## Zr2SnO6 [P-31m]
ML-r2SCAN results
electronic dielectric permittivity εel (r2SCAN meta-GGA): 4.6

## RbKBr₄ [#174]
ML-HSEsol results
clamped-ion dielectric permittivity ε(∞): 3.3

## SnLa₂I₂ [#1]
ML-r2SCAN and r2SCAN+rVV10 results
clamped-ion dielectric permittivity ε(∞): 12

## C₉H₁₂N₂O₇S [#2]
ML-HSE06 results
clamped-ion dielectric permittivity ε(∞): 2.7

## Li₂GeP₉N₁₇ [#8]
ML-r2SCAN results
electronic dielectric permittivity εel (r2SCAN meta-GGA): 4.3

## Be2ZnSe3 [P63/mcm]
ML-HSE06 results
clamped-ion dielectric permittivity ε(∞): 5.8

## Co₄ZnCu₂₃O₃₂ [#65]
ML-r2SCANh results
clamped-ion dielectric permittivity ε(∞): 7.0

## SrTe₃S₆ [#36]
ML-HSE06 results
clamped-ion dielectric permittivity ε(∞): 10

## Th₂SnO₆ [#12]
ML-HSE06 results
clamped-ion dielectric permittivity ε(∞): 4.2

## FeNiO₂Cl [#12]
ML-HSE06 results
clamped-ion dielectric permittivity ε(∞): 4.6

## Hf₂CoO₅ [#194]
ML-HSE06 results
clamped-ion dielectric permittivity ε(∞): 4.0

## CoTlO₂ [#194]
ML-r2SCAN+U results
clamped-ion dielectric permittivity ε(∞): 10

## C₂₆H₃₆N₂O₄ [#2]
ML-r2SCAN0 results
clamped-ion dielectric permittivity ε(∞): 2.6

## ZnSiAsP [P2/c]
ML-HSE06, on the structure from r2SCAN+rVV10 results
electronic contribution to the relative permittivity at the HSE06 level: 10

## MnCdO₃ [#21]
ML-r2SCAN results
electronic dielectric permittivity εel (r2SCAN meta-GGA): 6.6

## W₃Ba₂O₁₀ [#12]
ML-HSE06 results
clamped-ion dielectric permittivity ε(∞): 5.7

## MgYCaLiS₄ [#10]
ML-r2SCAN results
electronic dielectric permittivity εel (r2SCAN meta-GGA): 5.1

## C15H19NO4S [P21]
ML-HSE06 results
clamped-ion dielectric permittivity ε(∞): 2.6

## Ga₈CaBa₃O₁₆ [#227]
ML-r2SCAN results
electronic dielectric permittivity εel (r2SCAN meta-GGA): 3.7

## Cu₃Hf₂YLi₂S₈ [#14]
ML-HSE06 results
clamped-ion dielectric permittivity ε(∞): 6.7

## MgAl3Zn2Rh3O12 [Imma]
ML-HSE06 results
clamped-ion dielectric permittivity ε(∞): 4.2

## LaSr₃H₉ [#164]
ML-r2SCAN results
electronic dielectric permittivity εel (r2SCAN meta-GGA): 4.5

## Cd₆Zn₉Ba₆O₂₃ [#2]
ML-r2SCAN results
electronic dielectric permittivity εel (r2SCAN meta-GGA): 4.7

## Al₄Mg₅Li₃Ge₂P₁₁ [#20]
ML-r2SCANh results
clamped-ion dielectric permittivity ε(∞): 7.1

## AgLaCaSe₂S [#62]
ML-r2SCAN results
clamped-ion dielectric permittivity ε(∞): 6.9

## Nb₄SrCs₂O₁₂ [#123]
ML-r2SCAN results
clamped-ion dielectric permittivity ε(∞): 5.0

## PaI₄ [#141]
ML-r2SCAN+rVV10 and HSE06 results
clamped-ion dielectric permittivity ε(∞): 5.0

## ScAsS₃ [#11]
ML-r2SCANh results
clamped-ion dielectric permittivity ε(∞): 7.4

## Na2AgZrF8 [Cmmm]
ML-r2SCAN results
clamped-ion dielectric permittivity ε(∞): 2.3

## BaHSi2B2O8F [P1]
ML-r2SCAN results
electronic dielectric permittivity εel (r2SCAN meta-GGA): 2.6

## Cu₃Ga₃Mn₂Te₆O₃ [#14]
ML-r2SCANh results
clamped-ion dielectric permittivity ε(∞): 8

## CaMnGa(PO4)3 [Cc]
ML-HSE06 results
clamped-ion dielectric permittivity ε(∞): 3.2